Surrogate-model predictions

| crystal | functional | remark | interfacial work of separation [J/m^2] |
|---|---|---|---|
| cubic ScPd₃(111) grown on tetragonal InBi(102) | estimated r2SCAN+rVV10 | - | 1.8 |
| orthorhombic Sr₂Nb₂O₇(010) grown on cubic BP(110) | estimated r2SCAN+rVV10 | - | 0.4 |
| body-centered cubic Mo(111) grown on hexagonal AuSn(101̄0) | estimated r2SCAN+rVV10 | - | 3.01 |
| rutile-type IrO₂(110) grown on tetragonal Ti₄O₅(001) | estimated r2SCAN+rVV10 | - | 4.46 |
| P42/mnm IrO2(100) on I41/amd HfSiO4(101) | estimated r2SCAN+rVV10 | this method failed a lab check: work of separation | 1.9 |
| AlB2-type ThNi₂(101̄0) grown on tetragonal Ti₂N(110) | estimated r2SCAN+rVV10 | - | 5.21 |
| face-centered cubic Pd(111) grown on cubic Mo₃Si(110) | estimated r2SCAN+rVV10 | - | 4.6 |
| tetragonal Ta₂B(211) grown on bct In(001) | estimated r2SCAN+rVV10 | - | 2.47 |
| face-centered cubic Al(110) grown on tetragonal CaMoO₄(101) | estimated r2SCAN+rVV10 | this method failed a lab check: work of separation | 0.92 |
| monoclinic TaAs₂(201̄) grown on cubic TiC(100) | estimated r2SCAN+rVV10 | - | 1.37 |
| Cmcm ZrSi(010) on Cmcm NaAlF4(010) | estimated r2SCAN+rVV10 | this method failed a lab check: work of separation | 0.25 |
| Pm-3m Pd3Sn(100) on P-421m BaTe3(100) | estimated r2SCAN+rVV10 | this method failed a lab check: work of separation | 2.14 |
| orthorhombic BaPd(111) grown on CaCu5-type YCo₅(112̄1) | estimated r2SCAN+rVV10 | - | 2.29 |
| I4/mmm Gd2BiO2(101) on I4/mmm In(001) | estimated r2SCAN+rVV10 | - | 0.81 |
| I4/mmm Pa(110) on I-43m Li3NbO4(110) | estimated r2SCAN+rVV10 | this method failed a lab check: work of separation | 2.28 |
| P63/mmc Pt2B(0001) on P-6m2 ZrTe(11-20) | estimated r2SCAN+rVV10 | - | 2.66 |